# Learned estimates of DFT results (not calculations)

Formula  Symmetry  Case  Functional  Remark  Result
calcium orthosilicate  I4/mmm  phosphorus interstitial  an ML model of the study of a defect (r2SCAN, against HSE06's band edges)  further charges may be stable  defect formation energy for a midgap Fermi level, minimized over the allowed atomic chemical potentials 7.0 eV
Li₂Th₂Zn₁₅  R3̄m  -  ML-r2SCAN  -  bulk modulus B 88 GPa
O₁₇Pa₃Rb₄Si₄  C2/m  -  ML-r2SCAN  -  bulk modulus B 80 GPa
CaGe₂N₄Zn  Cmcm  -  ML-r2SCAN  without LO-TO splitting  highest optical phonon frequency at Γ 840 cm^-1